# A fitted model's guesses (not first-principles results)

crystal; symmetry; functional; plasmonic figure of merit −ε′/ε″ at 633 nm
monoclinic La4Mg3Co2; P2/m, No. 10; ML-r²SCAN; 0.27
tetragonal Mg5Mn6Si; P4/mnc, No. 128; ML-r²SCAN; 0.33
tetragonal SrPt2Al2; I4/mmm, No. 139; ML-r²SCAN; 1.09
tetragonal Zr3Zn3Fe3Te2Se; P4/mmm, No. 123; ML-r²SCAN; 0.00